A fitted model's guesses for possibly hypothetical materials (not calculations)

Compound, Space group, System, Theory, Remark, Result
Pm3̄n V₃Sn(110)/I4/mcm CuAl₂(110) interface, -, -, ML-r2SCAN+rVV10, -, work function difference (film minus the substrate) -0.63 eV
K₆ZnGa₂Te₁₀Pb₃F, Pc, -, ML-r2SCAN+rVV10, -, energy separation between the two lowest conduction bands 0.27 eV
Os(0001) on Ti-ended Ti5Si3(10−11) (Mn5Si3 structure), -, -, ML-r2SCAN+rVV10, this method failed a lab check, equilibrium wetting angle θeq 74 deg
Fm3̄m BaF₂(110)/Fd3̄m LaNi₂(111) interface, -, -, ML-r2SCAN+rVV10, -, minimum distance across the interface d_min 2.21 Å
"Fd3̄m YRh₂(100)/I4/mcm TiSb₂(101) interface, fit 2", -, -, ML-r2SCAN+rVV10, -, work function difference (film minus the substrate) -0.34 eV
Y3Sc, I-4, -, ML-r2SCAN, -, vib. free energy (600 K) -206 meV atom⁻¹
P42/mnm TiO2(100) on C2221 BaNb2O6(010), -, -, ML-r2SCAN+rVV10 with HSE06 band edges, -, conduction band discontinuity ΔEc (positive if higher in the film) -0.47 eV
Nb5Ga, C2/m, -, ML-r2SCAN, -, R at λ = 550 nm 61.3 %
Cu₉ZnAl₂, P4/mmm, -, ML-r2SCAN, -, interconnect figure of merit ρλ 7.8 ×10⁻¹⁶ Ω m²
Si₁₃Sn₆P₂₂HAu₁₂(101̄1), P6₃/mmc, -, ML-r2SCAN, -, isotropic surface stress f (tensile positive) 0.88 N/m
Ba2Zr5VO13, P-1, at 300 K, ML-r2SCAN+U, -, 90% thermal conductivity accumulation frequency 225 cm-1
Sr₅Sc₃Ge₄Ir₈, P4/nmm, -, ML-r2SCAN, -, mass density 9.4 g cm⁻³